Surrogate-model predictions

* anatase TiO2 (I41/amd), C on O's site next to interstitial Ni: ML-HSE06 (remark: shallow levels aren't counted) transition level below conduction band (+8/+7) 1.76 eV
* diamond, first-neighbour pair formed by the Zn_C substitutional defect and substitutional S on the C site: estimated HSE06 (remark: shallow levels aren't counted) +1/0 thermodynamic level below the CBM 4.31 eV
* crystalline InGaZnO4, with Ga and Zn ordered in rows, Cd_In-V_Zn pair: ML-HSE06 (remark: shallow levels aren't counted) E_C − ε(0/-2) 1.42 eV
* HfO2 (Pca21), Na substituting for Hf in the first coordination shell of H at an interstitial site: estimated HSE06 (remark: shallow levels aren't counted) transition level below conduction band (0/-2) 4.69 eV